Machine-learning estimates, not calculations

At the estimated r²SCAN+rVV10 level, the tetragonal CoPt(101)/cubic titanium carbide (100) interface shows a W_sep of 2.68 J/m².
According to estimated r²SCAN+rVV10, the cubic ScPt(110)/cubic aluminum arsenide (110) interface (remark: this method failed a lab check: work of separation) has a W_sep of 1.85 J/m².